These calculated values have been blurred a little, so none is exact

formula, space group, system, functional, remark, result
wurtzite AlN, -, Cd_Al substitution, approximate HSE06, -, 0/-1 charge-state transition energy above the VBM 0.79 eV
SiC, F-43m, "diffusing Zn interstitials in charge state +2, 3C", approximate r2SCAN, -, migration enthalpy (in all three dimensions) 2.37 eV
InGaZnO4, P2/m, "vacant zinc site next to a vacancy on the zinc site, an ordered alloy", approximate HSE06, v_Zn–v_Zn can rearrange into a lower defect, -1/-3 thermodynamic level (from VBM) 2.48 eV
wurtzite GaN, -, aluminum in place of one gallium atom paired with calcium on the gallium site, approximate HSE06, -, complex binding energy with E_F at the conduction band's bottom -0.08 eV
HfO2, Pca21, strontium in place of one hafnium atom paired with strontium on the hafnium site, approximate HSE06, the host may rearrange around Sr_Hf–Sr_Hf(+2); the host may rearrange around Sr_Hf(+1), complex binding energy for total charge +2 -0.22 eV
"SiGe, ordered as zinc blende (the real alloy is random)", -, Sb atom occupying a Si site paired with a vacant Si site, approximate HSE06, Sb_Si–v_Si(0) can rearrange into a lower defect; Sb_Si–v_Si can rearrange into a lower defect, complex binding energy for total charge 0 0.59 eV
α-quartz SiO2, -, nearest-neighbor pair of a F interstitial and C substituting for Si, approximate HSE06, some electrons of C_Si–F_i(-3) may be the host's own; C_Si–F_i(-3) may not be converged; C_Si–F_i can rearrange into a lower defect, ε(-2/-3) above the valence band maximum 7.71 eV
"Hf0.5Zr0.5O2 in hafnia's polar orthorhombic form, with Hf and Zr in alternate (001) planes", -, Sc on Hf's site next to interstitial H, approximate HSE06, -, 0/-2 ionization level above the VBM 3.83 eV
bixbyite Sc2O3, -, nearest-neighbour configuration of F at a site normally held by O and N occupying one O site, approximate HSE06, -, binding energy (positive if they attract) (F_O(0) + N_O(-1) → F_O–N_O(-1)) 0.19 eV
zinc-blende CdTe, -, nearest-neighbour configuration of Ag substituting for Cd and In substituting for Cd, approximate HSE06, -, binding energy when E_F lies at mid-gap 0.22 eV
zinc-blende AlAs, F-43m, first-neighbour pair formed by a vacancy on the As sublattice and the H_i defect, approximate HSE06, -, E(0/-1) − E_VBM 1.78 eV
HfSiO4, I41/amd, 1NN complex of substitutional F on the O site with Y on the Hf sublattice, approximate HSE06, -, complex binding energy with E_F at the valence band's top 0.27 eV